Estimated by a model fitted to DFT

Crystal, System, Functional, Remark, -1/-2 charge-state transition energy above the VBM [eV]
monoclinic HfO2, nearest-neighbor pair of P on the Hf site and a Nb atom occupying a Hf site, ML-estimated HSE06, shallow levels aren't counted, 4.68